Estimates for ideal, clean interfaces

Q: What does estimated r²SCAN+rVV10 give for CuAlTe$_2$(103) on GaSb(110)?
A: The work of separation (WoS) is 0.7 J/m^2.

Task: estimate the estimated r²SCAN+rVV10 result for SrRuO$_3$(100) on cubic La$_2$O$_3$(110) (remark: this method failed a lab check: work of separation).
Answer: work of separation (WoS) 1.83 J/m^2

Task: estimate the estimated r²SCAN+rVV10 result for ZnSe$_2$(100) on GaSb(110).
Answer: work of separation (WoS) 0.45 J/m^2

Q: What does estimated r²SCAN+rVV10 give for NbP(101) on PtSn(10-10)?
A: The work of separation (WoS) is 1.83 J/m^2.

Q: What does estimated r²SCAN+rVV10 give for Cr$_3$Si(100) on MoSi$_2$(001)?
A: The work of separation (WoS) is 4.29 J/m^2.

Task: estimate the estimated r²SCAN+rVV10 result for BaAgP(0001) on Li$_2$PdO$_2$(001).
Answer: work of separation (WoS) 0.75 J/m^2

Q: What does estimated r²SCAN+rVV10 give for P63/mmc Sr(10-10) on P63/mmc Hf3Al3C5(0001)?
A: The work of separation (WoS) is 1.59 J/m^2.

Q: What does estimated r²SCAN+rVV10 give for tetragonal HfO$_2$(100) on Cs$_2$SnCl$_6$(110)?
A: The work of separation (WoS) is 0.39 J/m^2.

Task: estimate the estimated r²SCAN+rVV10 result for HfSi(210) on ZrC(100).
Answer: work of separation (WoS) 2.12 J/m^2

Task: estimate the estimated r²SCAN+rVV10 result for Pt$_2$Te$_3$(0001) on TiGa$_3$(112).
Answer: work of separation (WoS) 0.9 J/m^2

Task: estimate the estimated r²SCAN+rVV10 result for P4/mmm NbRu(110) on Cmcm ZrSi(010).
Answer: work of separation (WoS) 4.65 J/m^2

Task: estimate the estimated r²SCAN+rVV10 result for BaAg$_5$(10-10) on Bi$_2$Te$_3$(0001) (remark: this method failed a lab check: work of separation).
Answer: work of separation (WoS) 0.92 J/m^2

Task: estimate the estimated r²SCAN+rVV10 result for CoGa$_3$(001) on AlSb(100) (remark: this method failed a lab check: work of separation).
Answer: work of separation (WoS) 2.13 J/m^2

Q: What does estimated r²SCAN+rVV10 give for Nb$_3$Te$_4$(10-10) on RuAl(110)?
A: The work of separation (WoS) is 1.9 J/m^2.

Q: What does estimated r²SCAN+rVV10 give for FeB(001) on SrZn$_2$P$_2$(10-11) (remark: this method failed a lab check: work of separation)?
A: The work of separation (WoS) is 1.18 J/m^2.

Q: What does estimated r²SCAN+rVV10 give for CoGe$_2$(201) on RbAu(110) (remark: this method failed a lab check: work of separation)?
A: The work of separation (WoS) is 0.93 J/m^2.

Task: estimate the estimated r²SCAN+rVV10 result for P63/mmc Zr3Al3C5(0001) on Cmc21 Ag2GeS3(010) (remark: this method failed a lab check: work of separation).
Answer: work of separation (WoS) 2.15 J/m^2

Q: What does estimated r²SCAN+rVV10 give for ZnCr$_2$O$_4$(100) on orthorhombic SrZrO$_3$(010)?
A: The work of separation (WoS) is 2.29 J/m^2.

Q: What does estimated r²SCAN+rVV10 give for P2/c InNbO4(110) on P21/c Ba2TiO4(10-1)?
A: The work of separation (WoS) is 1.54 J/m^2.

Task: estimate the estimated r²SCAN+rVV10 result for Pm-3n Mo3Ge(111) on Pmmn Ag3Sn(100).
Answer: work of separation (WoS) 2.83 J/m^2

Task: estimate the estimated r²SCAN+rVV10 result for Pnma PtGe(001) on Fdd2 Sr3As4(110) (remark: this method failed a lab check: work of separation).
Answer: work of separation (WoS) 1.36 J/m^2

Task: estimate the estimated r²SCAN+rVV10 result for ZrGe(010) on MgCN$_2$(11-20) (remark: this method failed a lab check: work of separation).
Answer: work of separation (WoS) 1.19 J/m^2

Q: What does estimated r²SCAN+rVV10 give for P6/mmm HfB2(10-11) on P42/mnm IrO2(110)?
A: The work of separation (WoS) is 3.57 J/m^2.

Task: estimate the estimated r²SCAN+rVV10 result for Ag(111) on NaNO$_3$(0001) (remark: this method failed a lab check: work of separation).
Answer: work of separation (WoS) 0.39 J/m^2